# Machine-learning estimates for real and hypothetical materials (not simulated directly)

We ran ML-HSE06 with spin-orbit coupling where it matters, over all directions on monoclinic Ge<sub>3</sub>MoO<sub>6</sub> [C2/c] (carriers: electrons) and found that its electron band mass is 2.43 m₀. When trigonal AgInSeS [P3m1] (carriers: electrons) is calculated with ML-HSE06 with spin-orbit coupling where it matters, over all directions, the electron band mass is 0.112 m₀.